Surrogate-model predictions

- film of cubic ZrRh3 (100) on orthorhombic Ca2Sn (001): surrogate r2SCAN+rVV10 (remark: this method failed a lab check: work of separation) interface separation energy 2.65 J/m2
- film of hexagonal CoSn (0001) on cubic InSb (110): surrogate r2SCAN+rVV10 (remark: this method failed a lab check: work of separation) interface separation energy 2.09 J/m2
- film of orthorhombic TiSi (210) on cubic LiCl (100): surrogate r2SCAN+rVV10 (remark: this method failed a lab check: work of separation) interface separation energy 0.49 J/m2
- film of trigonal GaPO4 (10-10) on rhombohedral CaPdF6 (01-12): surrogate r2SCAN+rVV10 interface separation energy 0.59 J/m2
- film of rhombohedral Zr3O (10-11) on orthorhombic Cr3C2 (001): surrogate r2SCAN+rVV10 interface separation energy 3.92 J/m2
- film of tetragonal TaMoN (001) on tetragonal VNi3 (001): surrogate r2SCAN+rVV10 interface separation energy 3.15 J/m2
- film of hexagonal Zn (0001) on cubic BeTe (100): surrogate r2SCAN+rVV10 (remark: this method failed a lab check: work of separation) interface separation energy 0.7 J/m2
- film of cubic Pt (110) on orthorhombic PtF4 (110): surrogate r2SCAN+rVV10 (remark: this method failed a lab check: work of separation) interface separation energy 1.48 J/m2
- Pm-3m NdZn(110) on R-3m SnSb2Te4(0001): surrogate r2SCAN+rVV10 (remark: this method failed a lab check: work of separation) interface separation energy 1.59 J/m2
- film of cubic HgPo (100) on rhombohedral CaCN2 (01-12): surrogate r2SCAN+rVV10 (remark: this method failed a lab check: work of separation) interface separation energy 0.31 J/m2
- film of tetragonal Hf2Si (101) on orthorhombic InGaN2 (010) [wurtzite (10-10)]: surrogate r2SCAN+rVV10 (remark: this method failed a lab check: work of separation) interface separation energy 2.67 J/m2